Surrogate-model predictions

When a TiB(001) (Pnma)/RuB$_2$(100) (Pmmn) junction is calculated with ML-estimated r²SCAN+rVV10, the ideal work of separation (W$_{sep}$) is 4.4 J/m^2.
We ran ML-estimated r²SCAN+rVV10 on P4/nmm BiOI(001) on F-43m InP(110) and found that its ideal work of separation (W$_{sep}$) is 0.3 J/m^2.
When a NbPd$_3$(001) (I4/mmm)/Rb$_2$S(111) (Fm$\bar{3}$m) junction is calculated with ML-estimated r²SCAN+rVV10 (remark: this method failed a lab check: work of separation), the ideal work of separation (W$_{sep}$) is 0.6 J/m^2.
We ran ML-estimated r²SCAN+rVV10 on Pm-3m NbIr3(100) on Fd-3m YPt2(100) and found that its ideal work of separation (W$_{sep}$) is 4.6 J/m^2.
When I41md TaAs(103) on Pnma SrCaGe(001) is calculated with ML-estimated r²SCAN+rVV10 (remark: this method failed a lab check: work of separation), the ideal work of separation (W$_{sep}$) is 1.5 J/m^2.
We ran ML-estimated r²SCAN+rVV10 on a ZrPtGe(001) (Pnma)/PtGe$_2$(101) (Pnnm) junction and found that its ideal work of separation (W$_{sep}$) is 2.4 J/m^2.
We ran ML-estimated r²SCAN+rVV10 on a Ni$_2$B(101) (I4/mcm)/Ba$_3$P$_4$(010) (Fdd2) junction (remark: this method failed a lab check: work of separation) and found that its ideal work of separation (W$_{sep}$) is 2 J/m^2.
When a TaTe$_2$(20$\bar{1}$) (C2/m)/Hf$_2$Ge(112) (I4/mcm) junction is calculated with ML-estimated r²SCAN+rVV10, the ideal work of separation (W$_{sep}$) is 1.7 J/m^2.
When a ZrS(001) (P4/nmm)/PdHg(110) (P4/mmm) junction is calculated with ML-estimated r²SCAN+rVV10, the ideal work of separation (W$_{sep}$) is 0.9 J/m^2.
When a CoSi(111) (P2$_1$3)/W(100) (Im$\bar{3}$m) junction is calculated with ML-estimated r²SCAN+rVV10, the ideal work of separation (W$_{sep}$) is 5.3 J/m^2.
We ran ML-estimated r²SCAN+rVV10 on a MgS(100) (Fm$\bar{3}$m)/BaS(100) (Fm$\bar{3}$m) junction and found that its ideal work of separation (W$_{sep}$) is 0.4 J/m^2.
When I4/mcm Ta2Si(211) on Fm-3m Pt(100) is calculated with ML-estimated r²SCAN+rVV10, the ideal work of separation (W$_{sep}$) is 5.6 J/m^2.
We ran ML-estimated r²SCAN+rVV10 on a TmIn$_3$(100) (Pm$\bar{3}$m)/Ti$_3$Al(10$\bar{1}$0) (P6$_3$/mmc) junction and found that its ideal work of separation (W$_{sep}$) is 2.9 J/m^2.
When Fm-3m Pd(111) on Cmcm TaB(001) is calculated with ML-estimated r²SCAN+rVV10, the ideal work of separation (W$_{sep}$) is 4.8 J/m^2.
We ran ML-estimated r²SCAN+rVV10 on an Ag(100) (Fm$\bar{3}$m)/Pb$_2$O$_3$(10$\bar{1}$) (P2$_1$/c) junction (remark: this method failed a lab check: work of separation) and found that its ideal work of separation (W$_{sep}$) is 1.4 J/m^2.
We ran ML-estimated r²SCAN+rVV10 on a SrN$_2$O$_6$(100) (Pa$\bar{3}$)/ZnS(100) (F$\bar{4}$3m) junction and found that its ideal work of separation (W$_{sep}$) is 0.3 J/m^2.
When CuAu(101) on top of delafossite-type PdCoO$_2$(01$\bar{1}$2) is calculated with ML-estimated r²SCAN+rVV10 (remark: this method has passed no lab check, and failed one on pairs that react), the separation work is 1.8 J/m^2.
We ran ML-estimated r²SCAN+rVV10 on a Pd(110) (Fm$\bar{3}$m)/LaAlO$_3$(110) (Pm$\bar{3}$m) junction (remark: this method failed a lab check: work of separation) and found that its ideal work of separation (W$_{sep}$) is 1.6 J/m^2.
When a TbZn(110) (Pm$\bar{3}$m)/CuAl$_2$(211) (I4/mcm) junction is calculated with ML-estimated r²SCAN+rVV10, the ideal work of separation (W$_{sep}$) is 2.4 J/m^2.
When a SnS(100) (Pnma)/Dy$_2$O$_2$Te(103) (I4/mmm) junction is calculated with ML-estimated r²SCAN+rVV10, the ideal work of separation (W$_{sep}$) is 0.5 J/m^2.
When a GaSe(0001) (P6$_3$/mmc)/TeO$_3$(0001) (R$\bar{3}$c) junction is calculated with ML-estimated r²SCAN+rVV10, the ideal work of separation (W$_{sep}$) is 0.6 J/m^2.
We ran ML-estimated r²SCAN+rVV10 on a Ti$_3$AlC(100) (Pm$\bar{3}$m)/SrS$_2$(112) (I4/mcm) junction (remark: this method failed a lab check: work of separation) and found that its ideal work of separation (W$_{sep}$) is 2.6 J/m^2.
We ran ML-estimated r²SCAN+rVV10 on a NiSb$_2$(101) (Pnnm)/TmIn$_3$(110) (Pm$\bar{3}$m) junction and found that its ideal work of separation (W$_{sep}$) is 1.6 J/m^2.
We ran ML-estimated r²SCAN+rVV10 on an IrGe(001) (Pnma)/ZnGeN$_2$(010) (Pna2$_1$) junction (remark: this method failed a lab check: work of separation) and found that its ideal work of separation (W$_{sep}$) is 2.4 J/m^2.